Wherever a method is named below, the value is a machine-learned estimate of what it would give, not a calculation or measurement. Some random noise has been added.

According to surrogate r2SCAN+rVV10, the relaxed work of adhesion for the Cr(110)/SiO2(111) (α-cristobalite structure) junction incorporating N at 0.78 monolayer coverage (remark: this method failed a lab check: a work of adhesion's change between two substrates) equals 0.7 J/m².
We report the surrogate r2SCAN+rVV10 work of separation (relaxed, with the impurity staying on whichever surface gives the lower energy) for Sn(100) in contact with YF3(010) (β-YF3 structure) across an interface containing 4.5 atoms/nm² of N (remark: this method failed a lab check: a work of adhesion's change between two substrates) as 0.4 J/m².
The surrogate r2SCAN+rVV10 number for the work of separation (relaxed, with the impurity staying on whichever surface gives the lower energy) of Zn(0001) on ζ-Fe2N-type W2C(101) with B impurities at 4.7e14 cm⁻² trapped beneath the film (remark: this method has passed no lab check, and failed one on pairs that react) is 1.5 J/m2.
Within surrogate r2SCAN, the interfacial work of separation (both surfaces relaxed, impurity retained by the one that binds it more strongly) for Li(110) bonded to Nb-ended NbB2(0001) (aluminium diboride structure) with 10.8 Al atoms per square nanometre in between (remark: not checked against measurements) comes to 1.9 J/m2.
When W(110)/orthorhombic perovskite-type CaZrO3(001) with Si impurities at 7.6e14 cm⁻² between film and substrate (remark: this method failed a lab check: a work of adhesion's change between two substrates) is treated with surrogate r2SCAN+rVV10, the relaxed separation work (lower of the values for leaving the impurity on the film or on the substrate) is 1.83 J/m2.
Property: relaxed work of separation (impurity left on the energetically preferred surface); system: corundum-type Al2O3(0001) coated with Sb(0001), with 13.1 F atoms per square nanometre at the boundary (remark: not checked against measurements); surrogate r2SCAN value: 1.19 J/m².
Applied to the Ag(111)/Mo5Si3(101) (W5Si3 structure) boundary decorated with Al at an areal density of 8.7 nm^-2 (remark: not checked against measurements), surrogate r2SCAN gives the work of separation after relaxation as about 2.10 J/m2.
The value we adopt for the surrogate r2SCAN+rVV10 film-substrate work of separation (including relaxation, with the impurity remaining on the surface where it is more stable) of AgMg(110) bonded to CoSi2(111) (fluorite structure) with C at 1/2 monolayer coverage in between (remark: this method has passed no lab check, and failed one on pairs that react) is 1.21 J/m2.
For the relaxed work of separation (cost per unit area of detaching the film, with the impurity on the more favourable face) for Ir(001) in contact with ReO3(110) (rhenium trioxide structure) across an interface containing 5.1e14 atoms/cm² of O (remark: this method has passed no lab check, and failed one on pairs that react), the surrogate r2SCAN+rVV10 value is about 1.9 J/m².
The surrogate r2SCAN+rVV10 number for the work of separation of Co(0001) on Sr-ended orthorhombic perovskite-type SrHfO3(101) with 9.0e14 atoms/cm² of C trapped beneath the film (remark: this method failed a lab check: a work of adhesion's change between two substrates) is about 1.45 J/m².
Entry for the In(101)/tungsten carbide-type TaN(10-10) interface after the addition of 4.1 O atoms per square nanometre (remark: not checked against measurements): surrogate r2SCAN work of separation (relaxed separated slabs minus the joined interface, per unit area, with the impurity on its preferred side) = about 0.7 J/m2.
In this work, the relaxed work of adhesion for NiAl(110) on anti-CdI2-type Ta2C(01-11) with O at an areal density of 2.9 nm^-2 trapped beneath the film (remark: not checked against measurements) at the surrogate r2SCAN level is about 1.5 J/m².
The surrogate r2SCAN+rVV10 functional places the work of adhesion (energy per area to part the interface into relaxed surfaces, leaving the impurity where the energy is lower) for the Pb(001)/molybdenum disilicide-type WSi2(110) boundary decorated with Cl at a coverage of 1.33 ML (remark: this method has passed no lab check, and failed one on pairs that react) at about 1.2 J/m².
We consider the Al3Sc(111)/HfC(001) (rock salt structure) interface after the addition of 4.7e14 atoms/cm² of C (remark: not checked against measurements), for which the surrogate r2SCAN interfacial work of separation is about 2.4 J/m².
Note that the surrogate r2SCAN+rVV10 relaxed work of separation (cost per unit area of detaching the film, with the impurity on the more favourable face) for Ag(001)/WSi2(001) (molybdenum disilicide structure) with 10.8 O atoms per square nanometre between film and substrate (remark: this method has passed no lab check, and failed one on pairs that react) is 0.30 J/m².
Question: For a layer of CuZn(110) on a substrate of N-ended tungsten carbide-type TaN(0001) with 6.7 B atoms per square nanometre sandwiched between them (remark: not checked against measurements), what is the relaxed work of separation (impurity left on the energetically preferred surface) in surrogate r2SCAN? Answer: 0.8 J/m².
[surrogate r2SCAN] The relaxed work of adhesion for a film of Au(111) on LiTaO3(10-10) (lithium niobate structure) with 10.7 atoms of S per square nanometre at the interface (remark: not checked against measurements) is 0.1 J/m².
Method: surrogate r2SCAN+rVV10; property: film-substrate work of separation (including relaxation, with the impurity remaining on the surface where it is more stable); structure: an overlayer of Cu(111) on B-ended TaB2(0001) (aluminium diboride structure) with Mg at a coverage of 1/2 ML at the buried interface (remark: this method has passed no lab check, and failed one on pairs that react); value: 2.6 J/m².
